The numbers that follow are not calculations or measurements: all are machine-learned estimates of what the specified method would give. Some random noise has been added.

Surrogate r2SCAN | Ga substituting for Si sitting between the LaSi2 film and the SiGe(110) surface (remark: an idealized interface) | energy of segregation (dopant at the optimal interface site minus dopant in the semiconductor) | -0.5 eV
The table lists the surrogate r2SCAN bulk-to-interface transfer energy (dopant energy at the best interface site minus that in the semiconductor) for one In atom in place of a host Si atom at the buried interface of IrSi-covered SiGe(110) (remark: an idealized interface) as about -0.64 eV.
The surrogate r2SCAN relaxed separation work for an interface holding 8.7e14 atoms/cm² of O between W(110) and delafossite-type PtCoO2(11-20) (remark: not checked against measurements) is 0.9 J/m².
Surrogate HSE06 neutral-pair binding energy (positive when the pair is more stable than its separate neutral parts) for substitutional Fe on the Mo site paired with the C-on-S substitution at nearest-neighbour distance in bulk 2H-MoS2: 1.3 eV.
For reference, the surrogate HSE06 defect-pair binding energy (all species neutral, positive for attraction) for the nearest-neighbour pair of Y at a site normally held by Zn and the B-on-Zn substitution in ZnS (F-43m) is 0.42 eV.
Density functional theory with surrogate HSE06 puts the complex binding energy (sum of the two neutral formation energies minus that of the neutral pair) for H at an interstitial site adjacent to F at a site normally held by P in InP (F-43m) at 1.8 eV.
The predicted relaxed work of separation (impurity left on the energetically preferred surface) for NiAl(110) deposited over H at a coverage of 2/3 ML on Si-ended Ti3SiC2(0001) (312 MAX structure) (remark: this method has passed no lab check, and failed one on pairs that react), using surrogate r2SCAN+rVV10, is about 1.0 J/m2.
We consider an extra Fe atom between lattice sites at an interface site in the CaAl2/Si(111) stack (remark: an idealized interface), for which the surrogate r2SCAN segregation energy per atom (most stable interface position minus a position inside the semiconductor) is -2.2 eV.
Estimated pairwise binding energy for substitutional Na on the Ge site and an extra Hf atom between lattice sites in adjacent positions in the Ge (Fd-3m) lattice (remark: all defects neutral) (surrogate HSE06): 2.8 eV.
Going by surrogate r2SCAN+rVV10, the relaxed work of adhesion for CuZn(110) deposited over F at an areal density of 4.2 nm^-2 on Mg-ended cubic perovskite-type KMgF3(001) (remark: this method failed a lab check: a work of adhesion's change between two substrates) should be about 0.63 J/m².
Our surrogate HSE06 estimate of the association energy (energy released on pairing, with all species neutral) for a pair of adjacent defects in GeO2 (P3121) comprising an interstitial O atom and Sb occupying one Ge site is 2.8 eV.
Result for a single Se3SV defect in germanium, surrogate HSE06 level, vacancy-dopant cluster binding energy (amount by which the neutral cluster lies below all its isolated neutral parts): about 8.70 eV.
We consider the Ta_i defect directly beside a substitutional Mo atom in Si, for which the surrogate HSE06 defect binding energy (pair and separate parts all uncharged, positive means bound) is 2.77 eV.
Estimated defect-pair binding energy for substitutional O on the Si site and an extra Ni atom between lattice sites on neighbouring sites in SiGe, ordered as zinc blende (the real alloy is random) (remark: all defects neutral) (surrogate HSE06): about 1.7 eV.
Applied to the S_i defect as a nearest neighbour of a substitutional La atom in silicon (remark: all defects neutral), surrogate HSE06 gives the pairwise binding energy as 2.1 eV.
